Machine-learned estimates follow: all values approximate what the named method would give, and none is a calculation or measurement. Some random noise has been added.

We consider the Ag_i defect at the plane of contact between Mo3Si and Si(110) (remark: an idealized interface), for which the ML-r²SCAN segregation energy (energy change on moving the dopant from inside the semiconductor to its most stable interface site) is -2.5 eV.
Result for a complex of one vacancy and one Bi and two P on adjoining lattice sites in α-Ge, ML-HSE06 level, total binding energy (fully separated minus clustered, neutral charge states throughout): 4.53 eV.
Modelling the Fe interstitial located at the Si(001)/LaSn3 boundary (remark: an idealized interface) with ML-r²SCAN, one finds that the segregation energy (dopant energy at the best interface site minus that inside the semiconductor) is about -1.9 eV.
The ML-r²SCAN relaxed separation work for the Bi(0001)/MoN-terminated δ-MoN-structured MoN(11-20) interface with N at 0.86 monolayer coverage (remark: not checked against measurements) is 0.7 J/m2.
The relaxed interfacial work of separation that ML-r²SCAN assigns to the Rh(001)/HfO2(001) (tetragonal zirconia type) interface with Mg at an areal density of 7.9 nm^-2 (remark: not checked against measurements) is about 1.1 J/m2.
In ML-r²SCAN, the work of separation (relaxed, with the impurity staying on whichever surface gives the lower energy) associated with a film of Au(001) on β-YF3-structured YF3(111) with Cl at 11.8 atoms per nm² at the interface (remark: not checked against measurements) is 0.17 J/m2.
